Surrogate-model predictions

- MoC(10-11) on a CaUO4(01-12) substrate: ML-estimated r2SCAN+rVV10 (remark: this method failed a lab check: work of separation) interface separation energy 2.31 J/m²